Surrogate-model predictions

a Fm-3m ThN(100)/P6<sub>3</sub>/mmc YCuO<sub>2</sub>(10-10) stack was studied in ML-r2SCAN+rVV10 (remark: this method failed a lab check: work of separation), where its work of separation equals 1.8 J/m².

a P6/mmm CoSn(10-10)/Cmcm NiB(111) stack was studied in ML-r2SCAN+rVV10, where its work of separation equals 2.8 J/m².

Fd-3m MgAl2O4(111) on Ibam SiS2(100) was studied in ML-r2SCAN+rVV10, where its work of separation equals 0.4 J/m².

a Fm-3m KI(100)/Fd-3m Ca<sub>2</sub>Ta<sub>2</sub>O<sub>7</sub>(100) stack was studied in ML-r2SCAN+rVV10, where its work of separation equals 0.6 J/m².

Im-3m Li(110) on I4/mcm Ta5Ge3(101) was studied in ML-r2SCAN+rVV10, where its work of separation equals 2.1 J/m².

Within ML-r2SCAN+rVV10, a P6/mmm NbB<sub>2</sub>(0001)/I4/mmm TiAl<sub>3</sub>(112) stack is found to have a work of separation of 4.3 J/m².

Within ML-r2SCAN+rVV10, P63/mmc Ti(0001) on R-3m RbLaSe2(0001) (remark: this method failed a lab check: work of separation) is found to have a work of separation of 0.3 J/m².

Within ML-r2SCAN+rVV10, a Fm-3m LuS(100)/P-3m1 Co<sub>2</sub>AlSi<sub>2</sub>(01-11) stack is found to have a work of separation of 1.9 J/m².

a Fm-3m AcH<sub>2</sub>(111)/F-43m InP(111)B stack was studied in ML-r2SCAN+rVV10 (remark: this method failed a lab check: work of separation), where its work of separation equals 2 J/m².

Within ML-r2SCAN+rVV10, a P6/mmm HfB<sub>2</sub>(0001)/Cmc2<sub>1</sub> Cs<sub>2</sub>S<sub>3</sub>(010) stack (remark: this method failed a lab check: work of separation) is found to have a work of separation of 0.8 J/m².

P63/mmc AuSn(10-10) on P4/nmm CaHI(001) was studied in ML-r2SCAN+rVV10 (remark: this method failed a lab check: work of separation), where its work of separation equals 0.3 J/m².

P4/mmm TaRu(111) on P-6m2 NbN(10-10) was studied in ML-r2SCAN+rVV10, where its work of separation equals 3.8 J/m².

a P2<sub>1</sub>/m V<sub>2</sub>O<sub>5</sub>(001)/R-3 SbI<sub>3</sub>(0001) stack was studied in ML-r2SCAN+rVV10, where its work of separation equals 0.2 J/m².

Within ML-r2SCAN+rVV10, a Pm-3m TiRu(111)/P6<sub>3</sub>/mmc NiSb(10-11) stack is found to have a work of separation of 3.9 J/m².

a Pm-3m YZn(100)/I-42m Cu<sub>2</sub>CdGeSe<sub>4</sub>(001) stack was studied in ML-r2SCAN+rVV10 (remark: this method failed a lab check: work of separation), where its work of separation equals 2.7 J/m².

Within ML-r2SCAN+rVV10, a Pm-3m TbMg(100)/Fm-3m ZrN(100) stack is found to have a work of separation of 2.1 J/m².